Surrogate-model predictions

At the estimated HSE06 level, a complex of a Sn_Ga substitution and interstitial Ga in β-Ga2O3 shows a complex binding energy with E_F at the conduction band's bottom of -0.23 eV.
At the estimated HSE06 level, C in place of one Hf atom paired with a Na interstitial in HfO2 in Pca21 shows an energy lowering upon pairing, C_Hf(-4) + Na_i(+1) → C_Hf–Na_i(-3) of 2.16 eV.
At the ML-predicted HSE06 level, Se on the S sublattice next to the La_Mo substitutional defect in bulk 2H-MoS2 shows a charge-neutral pair binding energy of 0.03 eV.
According to ML-estimated HSE06, the Re_Zr-Se_O complex in Hf0.5Zr0.5O2 in hafnia's polar orthorhombic form, with Hf and Zr in alternate (001) planes has a binding energy (positive if they attract) (Re_Zr(-4) + Se_O(0) → Re_Zr–Se_O(-4)) of 1 eV.
At the ML-HSE06 level, O at an interstitial site with the Sr_Al substitutional defect as its nearest neighbour in alpha-Al2O3 shows a binding energy of the neutral pair of 1.55 eV.
At the ML-estimated HSE06 level, the Li_Ti-Mg_Ti complex in rutile TiO2 shows a binding energy (positive if they attract) (Li_Ti(-1) + Mg_Ti(0) + h⁺ → Li_Ti–Mg_Ti(0)) of 0.74 eV.
According to ML-HSE06, Sb on Si's site next to a vacancy of Si in 3C-SiC has a pair binding energy at total charge +1 of 0.25 eV.
At the ML-HSE06 level, Ge substituting for Zr adjacent to B substituting for Zr in monoclinic ZrO2 in P21/c shows a pair binding energy (B_Zr(+1) + Ge_Zr(+1) → B_Zr–Ge_Zr(+2)) of 0.73 eV.
According to ML-HSE06, K on In's site next to Zn on Ga's site in InGaZnO4 in P2/m (an ordered alloy) has a charge-neutral pair binding energy of 0.42 eV.
According to surrogate HSE06, the nearest-neighbour pair of the Si_C substitutional defect and N at an interstitial site in diamond has a pair binding energy for a Fermi level at the valence band's top of 0.74 eV.